Machine-learning estimates, not calculations

β-SiC, 1NN complex of one Li atom in an interstitial position with Sc substituting for C
functional: surrogate HSE06
association energy for Sc_C(0) + Li_i(+1) → Sc_C–Li_i(+1): 0.79 eV

m-HfO2, nearest-neighbor pair of an extra, interstitial Li atom and substitutional Cu on the Hf sublattice
functional: surrogate HSE06
stabilization energy of the pair in Cu_Hf(-1) + Li_i(+1) → Cu_Hf–Li_i(0): 1.24 eV

rutile SnO2, one Zn atom in place of a host Sn atom as a nearest neighbour of a single B atom replacing Sn
functional: ML-predicted HSE06
binding energy in the neutral charge state: 1.36 eV

zircon, ZrSiO4, nearest-neighbour pair of Na substituting for Si and Ni on the Si sublattice
functional: ML-predicted HSE06
remark: shallow levels aren't counted
transition level below conduction band (+1/0): 5.35 eV

θ-Al2O3 [C2/m], Sc on Al's site next to a vacancy of Al
functional: ML-predicted HSE06
binding energy (positive if they attract) (Fermi level at the valence band's top): -0.12 eV

monoclinic ZrO2, Li on the Zr sublattice next to one C atom in place of a host Zr atom
functional: surrogate HSE06
remark: shallow levels aren't counted
depth of the -3/-5 level below the CBM: 0.48 eV

zinc-blende GaAs [F-43m], gallium atom occupying an arsenic site paired with substitutional molybdenum on the gallium sublattice
functional: ML-estimated HSE06
remark: shallow levels aren't counted
ε(+1/0) referenced to the valence band edge: 0.2 eV

cubic diamond (C), Ga in place of one C atom next to Ge in place of one C atom
functional: ML-predicted HSE06
fixed-charge binding energy for Ga_C(0) + Ge_C(0) → Ga_C–Ge_C(0): -0.82 eV

HfZrO4 [Pc], Ti_Hf-N_i pair, an ordered alloy
functional: ML-predicted HSE06
defect-pair binding energy for Ti_Hf(+1) + N_i(+3) → Ti_Hf–N_i(+4): 1.15 eV

wurtzite GaN, silver replacing a gallium atom next to a vacant nitrogen site
functional: ML-HSE06
fixed-charge binding energy for Ag_Ga(0) + v_N(+1) → Ag_Ga–v_N(+1): 2.57 eV

silicon, nearest-neighbour pair of one Si atom in an interstitial position and a single Li interstitial
functional: estimated HSE06
remark: shallow levels aren't counted
(+1/0) level measured from the valence band maximum: 0.6 eV

AlAs, Zr on interstitial sites in charge state 0, zinc-blende
functional: ML-HSE06
migration barrier: 1.91 eV